These calculated values have been blurred a little, so none is exact

MgO (Fm-3m), Na on Mg's site next to a vacancy of O by approximate HSE06 -> acceptor ionization energy (0/−1) 4.75 eV
theta-Al2O3 (C2/m), F_O-F_O pair by approximate HSE06 -> transition level (+2/0) above Ev 5.2 eV
2H-MoS2 (P63/mmc), C on S's site next to Cl on S's site by approximate HSE06 -> donor level (+1/0) above Ev -0.49 eV
C (Fd-3m), Sn on C's site next to a vacancy of C by approximate HSE06 -> acceptor ionization energy (0/−1) 2.12 eV
4H-SiC (P63mc), B on Si's site next to Mg on Si's site by approximate HSE06 (remark: B_Si–Mg_Si can rearrange into a lower defect) -> triple acceptor level (−2/−3) above Ev 1.55 eV
CuAu-I ordered InGaAs2 (P-4m2), Zn on Ga's site next to a vacancy of As, an ordered alloy by approximate HSE06 -> transition level (+2/0) above Ev 0.03 eV
monoclinic HfO2, Ca_Hf-S_O pair by approximate HSE06 (remark: Ca_Hf–S_O(+4) may not be converged) -> transition level (+4/+2) above Ev 1.43 eV
anatase TiO2, Mg_Ti defect by approximate HSE06 -> transition level (0/−2) above Ev 1.42 eV
alpha-quartz SiO2, F_O-Sn_Si pair by approximate HSE06 -> donor level (+1/0) above Ev 3.76 eV
wurtzite GaN (P6_3mc), As_N-Cd_Ga pair by approximate HSE06 (remark: As_N–Cd_Ga can rearrange into a lower defect) -> donor level (+1/0) above Ev 0.55 eV
HfSiO4 (I41/amd), N on O's site next to Ti on Hf's site by approximate HSE06 -> acceptor ionization energy (0/−1) 2.07 eV
monoclinic ZrO2, O_i-O_i pair by approximate HSE06 (remark: O_i–O_i(0) is lower with its parts further apart) -> transition level (0/−2) above Ev 2.51 eV
β-Si3N4, C_Si defect by approximate HSE06 (remark: C_Si(-4) can rearrange into a lower defect; some electrons of C_Si(-4) may be the host's own; C_Si(-4) may not be converged) -> transition level (−2/−4) above Ev 5.57 eV
cuprite (Cu2O), Cl_O-Zn_Cu pair by approximate HSE06 (remark: the host may rearrange around Cl_O–Zn_Cu(-1); the host may rearrange around Cl_O–Zn_Cu(-2)) -> double acceptor level (−1/−2) above Ev 1.73 eV
cubic Y2O3 (Ia-3), N_O-N_O pair by approximate HSE06 -> double donor level (+2/+1) above Ev 3.07 eV
zinc-blende GaP (F-43m), O on P's site next to a vacancy of Ga by approximate HSE06 -> double acceptor level (−1/−2) above Ev 0.7 eV
wurtzite BeO (P6_3mc), F_O-F_O pair by approximate HSE06 -> transition level (0/−2) above Ev 8.16 eV
β-Ga2O3, H_i-O_i pair by approximate HSE06 -> transition level (+1/−1) above Ev 2.71 eV
wurtzite ZnO (P6_3mc), Si_Zn-H_i pair by approximate HSE06 -> transition level (+3/+1) above Ev 3.05 eV
rhombohedral LaAlO3 (R-3c), vacancy of La next to interstitial H by approximate HSE06 (remark: the host may rearrange around v_La–H_i(+1); the host may rearrange around v_La–H_i(0)) -> donor level (+1/0) above Ev -0.31 eV
alpha-quartz GeO2 (P3121), N on O's site by approximate HSE06 -> donor level (+1/0) above Ev 1.42 eV
zinc-blende InP, C_P-C_P pair by approximate HSE06 (remark: at or just beyond a band edge in HSE06) -> transition level (+4/+2) above Ev 0.31 eV
diamond cubic Si (Fd-3m), Sn_Si-Vac_Si pair by approximate HSE06 -> donor level (+1/0) above Ev 0.34 eV